Estimates for ideal, clean interfaces

| crystal | method | remark | ideal work of separation [J/m2] |
|---|---|---|---|
| V3Ge(100)/YSe(100) interface | ML-estimated r²SCAN+rVV10 | - | 1.77 |
| Fm-3m Ir2P(100) on Pm-3m RuAl(100) | ML-estimated r²SCAN+rVV10 | - | 5.43 |
| Be(0001)/In2Ge2O7(110) interface | ML-estimated r²SCAN+rVV10 | this method failed a lab check: work of separation | 1.86 |
| P6/mmm NbAu2(10-11) on Fm-3m Al(111) | ML-estimated r²SCAN+rVV10 | - | 2.93 |
| LaH2(110)/Ta3Al2C(110) interface | ML-estimated r²SCAN+rVV10 | - | 1.97 |
| Ti3AlN(110)/Sr3BiN(110) interface | ML-estimated r²SCAN+rVV10 | this method failed a lab check: work of separation | 1.9 |
| P42/mnm RuO2(110) on I4/mmm Ba2ZrO4(110) | ML-estimated r²SCAN+rVV10 | this method failed a lab check: work of separation | 1.38 |
| WC(11-20)/Al(110) interface | ML-estimated r²SCAN+rVV10 | - | 3.62 |
| TiRu(110)/MoP2(111) interface | ML-estimated r²SCAN+rVV10 | - | 3.93 |
| MnAl(001)/BaSnO3(110) interface | ML-estimated r²SCAN+rVV10 | this method failed a lab check: work of separation | 2.47 |
| MgPdF6(0001)/GaPO4(0001) interface | ML-estimated r²SCAN+rVV10 | - | 1.74 |
| Fm-3m Au(111) on P6/mmm MgB2(10-10) | ML-estimated r²SCAN+rVV10 | - | 2.33 |
| Ta(110)/Pd2Si(0001) interface | ML-estimated r²SCAN+rVV10 | this method has passed no lab check, and failed one on pairs that react | 4.08 |
| Fm-3m Co2MnGe(110) on F-43m ScPtSb(110) | ML-estimated r²SCAN+rVV10 | this method failed a lab check: work of separation | 2.66 |
| Ti5Se4(100)/Ba2ZnAs2(010) interface | ML-estimated r²SCAN+rVV10 | this method failed a lab check: work of separation | 0.45 |
| Ag(111)/Zn3Mo2O9(001) interface | ML-estimated r²SCAN+rVV10 | this method failed a lab check: work of separation | 0.74 |